Output of a DFT surrogate for real and hypothetical materials.

* CuBr5Se4S4 in #111: ML-r2SCAN+rVV10 shifted to the HSE06 gap refractive index at 589 nm (across c) 3.04
* Tl4OCl2 in #11: ML-r2SCAN+rVV10 predicted least direct gap with spin-orbit coupling 1.84 eV
* Zr(0001) on N-ended MoN(11−20) (δ-MoN structure): ML-r2SCAN+rVV10 spacing 0.90 Å
* CrTiTaO6 in #102, at 300 kelvin: ML-r2SCAN+U heat capacity weighted anharmonic linewidth percent of frequency 2.40
* AsAg3Mn4O12 in Im-3: ML-r2SCAN+U elastic constant (C44) 91.4 GPa
* Ba4Ga6Sn5Te5 in I-42d, Te vacancy: ML-r2SCAN+rVV10 with HSE06 band edges (remark: further charges may be stable) transition level below conduction band (+1/0) 0.47 eV
* chalcopyrite cadmium silicon phosphide, P_Cd: ML-r2SCAN with HSE06 band edges (remark: further charges may be stable) transition level below conduction band (0/-1) 0.60 eV
* Sr3SbAs in Pmmn: ML-r2SCAN+rVV10 mean sound speed 2.50 km/s
* SrScNi2As2 in #164: ML-DFT (r2SCAN) rms Fermi velocity 5.14 ×10⁵ m/s
* Tb3Si2S8Cl in #15: ML-DFT (r2SCAN) refractive index 2.40
* Se3AuSn6 in #166: ML-DFT (r2SCAN) lowest plasmon 14.4 eV
* Zr5CuSb3 in #10: ML-DFT (r2SCAN) permittivity at 633 nm (ε1) 3.1
* Ag2Sc2ThS6 in Cc: ML-DFT (r2SCAN) zero point energy 33.6 meV/atom
* ThNi2Sn2 in P4/nmm: ML-DFT (r2SCAN) interband ε2 (5 eV) 10.1
* Sr6AsP3 in #146: ML-r2SCAN+rVV10 and r2SCAN largest shear d 5.3 pC/N
* MgNi2P in #42: ML-DFT (r2SCAN) formation energy with spin-orbit coupling -0.49 eV/atom
* HfCoB4 in Cmmm: ML-DFT (r2SCAN) largest spin moment within a sphere 0.53 μB
* CdSTe (Te fraction 0.375)/CdMgS (Cd fraction 0.5625) heterojunction, (001) orientation, at the in-plane lattice constant of Cd0.5625Mg0.4375S: ML-HSE06 + spin-orbit coupling predicted first layer's gap 1.14 eV
* KSmPdO3 in #12: ML-r2SCAN shifted to the HSE06 gap onset of direct absorption at 10 per μm 3.78 eV
* SnC2Si in #122: ML-DFT (r2SCAN) largest harvesting figure 0.36 GPa
* Cs2NpO2(PO4)2 in #12: ML-r2SCAN shifted to the HSE06 gap predicted onset above band gap 0.895 eV
* LiW4Mo5 in P4/mmm: ML-DFT (r2SCAN) resistivity times mean free path along best axis 9.1 ×10⁻¹⁶ Ω m²
* Mg2SeS in P-6m2: ML-DFT (r2SCAN) hole Frohlich coupling 2.09
* Y2MgTaSn6Mo9 in #119: ML-DFT (r2SCAN) lowest plasmon 18.1 eV
* ZrTa5Nb6 in #71: ML-DFT (r2SCAN) elastic constant (C33) 232 GPa
* ScNbMg2 in #65: ML-DFT (r2SCAN) colour CIELAB (L*) 82.3
* Sr2Ag3Ru in #69: ML-DFT (r2SCAN) states at Fermi level 0.460 per eV per atom
* MnNbCuCS6 in #1, at 300 kelvin: ML-DFT (r2SCAN) four phonon percent of heat carrying phonons scattering 9.2
* Ba12PtIn3 in #123: ML-DFT (r2SCAN) elastic constant (C13) 9 GPa
* LiBa2UTe5 in #36: ML-r2SCAN+rVV10 shifted to the HSE06 gap efficiency of an ideal solar cell 0.5 μm thick by direct absorption 21.2 %
* Y3ZnSr2 in #65: ML-DFT (r2SCAN) interband ε2 (0.5 eV) 53
* Ba2NiN2 in #12: ML-DFT (r2SCAN) elastic constant (C44) 23.9 GPa